{"compound": "(001) orthorhombic InOs2C2 surface", "space_group": "Fddd", "method": "an ML model of the study of adsorption in HSE06 (starting from r²SCAN's structures)", "E_ads(O) from HSE06 [eV]": 0.47}
{"compound": "(010) orthorhombic BaAcMnS4 surface", "space_group": "Cmcm", "method": "an ML model of the study of adsorption in HSE06+D4 (starting from r²SCAN's structures)", "energy of adsorption of CH3 from the D4-corrected HSE06 hybrid functional [eV]": 0.93}
{"compound": "(010) orthorhombic Tm3Co2Si3 surface", "space_group": "Cmcm", "method": "ML-r2SCAN", "r²SCAN adsorption energy of H [eV]": -0.58}
{"compound": "(21-31) hexagonal Zr14Sc3Zn6Ni4Rh2 surface", "space_group": "P-62m", "method": "an ML model of the study of adsorption in HSE06 (starting from r²SCAN+rVV10's structures)", "CO adsorption energy (HSE06) [eV]": -3.10}
{"compound": "ZnSr2Ge3", "space_group": "Pnnm", "system": "(010) surface", "method": "ML-RPBE", "H adsorption energy (RPBE) [eV]": 0.01}
{"compound": "CsAlO2", "space_group": "C2/c", "system": "(010) surface", "method": "ML-RPBE", "N adsorption energy (RPBE) [eV]": 2.69}
{"compound": "(103) tetragonal Li2SrSiSe4 surface", "space_group": "I-42m", "method": "ML-RPBE", "N adsorption energy (RPBE) [eV]": 1.72}
{"compound": "(110) monoclinic RbC2AsH6Se2 surface", "space_group": "C2/c", "method": "an ML model of the study of adsorption in HSE06 (starting from r²SCAN's structures)", "CO adsorption energy (HSE06) [eV]": -0.05}
{"compound": "(112) orthorhombic Ba2SbO5 surface", "space_group": "Pnma", "method": "ML-RPBE", "H adsorption energy (RPBE) [eV]": -2.42}
{"compound": "(01-18) rhombohedral Co2Ni2AlSi6 surface", "space_group": "R-3m", "method": "ML-RPBE", "H adsorption energy (RPBE) [eV]": -0.29}
{"compound": "(103) tetragonal Rh2ZrGa surface", "space_group": "I4/mmm", "method": "an ML model of the study of adsorption in HSE06 (starting from r²SCAN's structures)", "E_ads(F) from HSE06 [eV]": -1.74}
{"compound": "(100) orthorhombic MgZnMnSiO6 surface", "space_group": "Cmce", "method": "an ML model of the study of adsorption in HSE06 (starting from r²SCAN's structures)", "OH adsorption energy (HSE06) [eV]": 1.00}
{"compound": "(20-1) monoclinic La2NiAg2 surface", "space_group": "C2/m", "method": "ML-RPBE", "N adsorption energy (RPBE) [eV]": -1.12}
{"compound": "(0001) hexagonal Ti2RuAl6 surface", "space_group": "P6_222", "method": "an ML model of the study of adsorption in HSE06 (starting from r²SCAN's structures)", "E_ads(S) from HSE06 [eV]": -2.32}
{"compound": "(201) tetragonal ordered Co7As0.5P3.5 surface", "space_group": "P4_2/m", "method": "ML-RPBE", "C adsorption energy (RPBE) [eV]": 2.20}
{"compound": "YSiMo3N5", "space_group": "Pmmn", "system": "(001) surface", "method": "ML-RPBE", "N adsorption energy (RPBE) [eV]": 0.25}